{"compound": "Ti3MoLa4", "space_group": "Pm, no. 6", "method": "ML-r2SCAN", "bare plasma frequency ωpl [eV]": 1.82}
{"compound": "Al4V4Fe2SiRu3", "space_group": "I4/mmm, no. 139", "method": "ML-r2SCAN, from the Fermi surface", "average unscreened plasma frequency [eV]": 2.14}
{"compound": "Sc9Ga5FeRh2", "space_group": "Pbam, no. 55", "method": "ML-r2SCAN", "bare plasma frequency ωpl [eV]": 2.23}
{"compound": "Yb9Mg6Ti6Si11B9", "space_group": "I-4", "method": "ML-r2SCAN", "bare plasma frequency ωpl [eV]": 1.19}